Calculated results with some random noise added

At the approximate HSE06 level, Al vacancy in α-Al2O3 (remark: v_Al(+3) can rearrange into a lower defect; the host may rearrange around v_Al(+3); v_Al(+2) can rearrange into a lower defect; the host may rearrange around v_Al(+2); v_Al can rearrange into a lower defect) shows a ε(+3/+2) − E_V of 0.01 eV.